Estimated by a model fitted to DFT

Calculations on Fe3Si(100) (Fm-3m) on NbIr(101) (P4/mmm) with estimated r2SCAN+rVV10 yield a work of separation of 4.18 J/m².